# Approximate values from a learned model for possibly hypothetical materials

ML-r2SCAN run on CCrF7Na3O3 [#63], sodium–chromium anti-site defect pair, charge: 0 finished: defect formation energy E_form of a closely spaced antisite pair = 4.12 eV
ML-r2SCAN+rVV10 run on Ca2SSe [#59], selenium–calcium anti-site defect pair, charge: 0 finished: defect formation energy E_form of a closely spaced antisite pair = 8.13 eV